Surrogate-model predictions

Compound, Method, Remark, Result
Ba₃V₂O₈(0001) [R3̄m] covered by LaCd(110) [Pm3̄m], surrogate r2SCAN+rVV10, this method failed a lab check: work of separation, separation work 0.67 J m-2
CeO₂(110) [Fm3̄m] covered by SiS₂(010) [Ibam], surrogate r2SCAN+rVV10, -, separation work 0.31 J m-2
Fm-3m ThO2(111) on P-3m1 MgBr2(0001), surrogate r2SCAN+rVV10, -, separation work 0.33 J m-2
CoSi₂(110) [Fm3̄m] covered by NiSi₂(111) [Fm3̄m], surrogate r2SCAN+rVV10, -, separation work 2.46 J m-2
RuSb₂(010) [Pnnm] covered by CdCl₂(0001) [R3̄m], surrogate r2SCAN+rVV10, -, separation work 0.26 J m-2
Pt₃Ge₂(001) [Pnma] covered by Sr(0001) [P6₃/mmc], surrogate r2SCAN+rVV10, -, separation work 2.29 J m-2
ZrO₂(001) [P4₂/nmc] covered by B(101̄1) [R3̄m], surrogate r2SCAN+rVV10, -, separation work 2.71 J m-2
ThOSe(001) [P4/nmm] covered by YSi₂(001) [I4₁/amd], surrogate r2SCAN+rVV10, this method failed a lab check: work of separation, separation work 0.83 J m-2
Sr₃Sn₂O₇(100) [Cmcm] covered by FeCo(110) [Pm3̄m], surrogate r2SCAN+rVV10, this method failed a lab check: work of separation, separation work 0.74 J m-2
Rh(111) [Fm3̄m] covered by CoGe(110) [C2/m], surrogate r2SCAN+rVV10, -, separation work 4.03 J m-2
LaYO₃(100) [Pnma] covered by Li(110) [Im3̄m], surrogate r2SCAN+rVV10, this method failed a lab check: work of separation, separation work 1.11 J m-2
Pm-3m CoGa(110) on Fmmm Cs2P3(001), surrogate r2SCAN+rVV10, this method failed a lab check: work of separation, separation work 0.41 J m-2
Fm-3m TbTe(100) on I4/mmm WSi2(001), surrogate r2SCAN+rVV10, -, separation work 1.56 J m-2
C(0001) [P6₃/mmc] covered by Cu(100) [Fm3̄m], surrogate r2SCAN+rVV10, -, separation work 0.45 J m-2
Im-3m V(111) on R-3m GaGeTe(0001), surrogate r2SCAN+rVV10, this method failed a lab check: work of separation, separation work 1.81 J m-2
InGaAs₂(100) [P4̄m2] [zincblende (110)] covered by AgGaSe₂(101) [I4̄2d], surrogate r2SCAN+rVV10, -, separation work 0.59 J m-2
TiGe₂(111) [Fddd] covered by CuSe₂(010) [Pnnm], surrogate r2SCAN+rVV10, -, separation work 1.25 J m-2
P42/mnm ZnSb2O6(100) on P3221 SiO2(01-11), surrogate r2SCAN+rVV10, -, separation work 1.78 J m-2
P4/mmm PdHg(111) on Fm-3m ErAs(100), surrogate r2SCAN+rVV10, -, separation work 1.72 J m-2
GaN(111)A [F4̄3m] covered by NiSi₂(111) [Fm3̄m], surrogate r2SCAN+rVV10, this method failed a lab check: work of separation, separation work 2.76 J m-2
Sr(001)/rhombohedral MoB2-type MoB₂(101̄4) stack, surrogate r2SCAN+rVV10, "this method has passed no lab check, and failed one on pairs that react", ideal work of separation (W_sep) 2.17 J m-2
KHoS₂(0001) [R3̄m] covered by Nb₃Al₂C(110) [P4₁32], surrogate r2SCAN+rVV10, this method failed a lab check: work of separation, separation work 0.71 J m-2
Sb₂Te(0001) [P3̄m1] covered by CuS(0001) [P6₃/mmc], surrogate r2SCAN+rVV10, -, separation work 0.74 J m-2
Rb₂PtC₂(112̄0) [P3̄m1] covered by ZrRu(111) [Pm3̄m], surrogate r2SCAN+rVV10, this method failed a lab check: work of separation, separation work 1.41 J m-2